Formula, Space group, System, Method, Remark, Result
Sc4Ir3Pt, P4/mmm, (112) surface, ML-r2SCAN meta-GGA, -, work function 3.93 eV
cubic CaZn26O27, F-43m, -, ML-HSE06 hybrid DFT, -, predicted band gap 2.49 eV
amorphous 58.2BaO–14.5In2O3–20.6SnO2–6.7Al2O3 (mol%), -, -, ML-r2SCAN meta-GGA, a learned potential made the glass, static dielectric constant 14.2
BaSiPdBi2, P21/m, (100) surface, ML-r²SCAN+rVV10, -, work function 3.73 eV